Machine-learning estimates, not calculations

Compound; Theory; Remark; Result
AgMg (110) deposited on N-terminated δ-MoN-structured MoN (11−20); estimated r²SCAN+rVV10; this method has passed no lab check, and failed one on pairs that react; reversible work per unit area to separate the interface into two free surfaces 1.57 J m-2
Ge (110)/KNdS2 (0001); estimated r²SCAN+rVV10; -; work per unit area to separate the interface into two free surfaces 0.34 J m-2
Fd-3m ZrW2(111) on Pnma GdAlO3(110); estimated r²SCAN+rVV10; this method failed a lab check: work of separation; work per unit area to separate the interface into two free surfaces 2.49 J m-2
rhombohedral CuAlO2 (01-12)/B6P (10-11); estimated r²SCAN+rVV10; -; work per unit area to separate the interface into two free surfaces 1.82 J m-2